Values estimated by a neural network for real and hypothetical materials (not first-principles results):

Ti at infinite dilution in face-centered cubic Au was studied in ML-r2SCAN, where its heat of solution from its element equals -1.16 eV.
Within ML-r2SCAN, BaPbSn [P3m1] is found to have an electronic permittivity of 27.2.
amorphous Ge62Zr21La17 oxide was studied in ML-r2SCAN with HSE06's shift (remark: a learned potential made the glass; this method failed a lab check), where its predicted Tauc gap equals 5.06 eV.
Within ML-G0W0 with spin-orbit coupling, CdIn2SiN4 [I-42m] is found to have a predicted band gap of 1.71 eV.
Within ML-HSE06, the TiSn7O16(103) surface [Immm] (from the bulk band edges) is found to have an ionization potential of 8.82 eV.
double-layer LaTe2S was studied in ML-r2SCAN+rVV10 (remark: this method failed a lab check), where its work of separation equals 0.381 J/m².
Within ML-r2SCAN with HSE06 band edges, nitrogen replacing bismuth in AgBiSe2 [R-3m] (remark: further charges may be stable) is found to have a transition level above valence band (0/-1) of 0.15 eV.
HfTiP6 [P4/mmm] was studied in ML-r2SCAN, where its plasma frequency equals 3.88 eV.
Platinum vacancy hopping in Pt2Be [P-3m1] (path: the easiest) was studied in ML-r2SCAN on a learned potential's paths, where its migration barrier equals 1.53 eV.
an Au(111) contact to WSSe monolayer (S side down) was studied in ML-r2SCAN+rVV10 with HSE06 band edges (remark: this method failed a lab check), where its electron barrier equals 0.62 eV.
Within ML-r2SCAN, Ni3Si on ZnO(0001) is found to have an interface energy of 1.55 J/m².
Within ML-r2SCAN, the La impurity in Pd at T = 900 K is found to have a free energy of segregation to grain boundaries of -0.88 eV.
Within ML-r2SCAN, the V2AlC/Ga2AsSb(001) metal-semiconductor junction is found to have an interface energy of 0.78 J/m².
Within ML-r2SCAN+rVV10, Na5CuI4 [I4/mmm] is found to have a hole mass of 1.35 m_e.
melt-quenched amorphous Zn0.48W0.31Zr0.21O1.83 was studied in ML-r2SCAN+rVV10 (remark: a learned potential made the glass), where its Young's modulus equals 70 GPa.
Within ML-r2SCAN, quasi-harmonic to first order, La6Y3Ni3Pd [Pmc21] is found to have a mean linear thermal expansion at 300 K by r2SCAN of 10.4 10⁻⁶/K.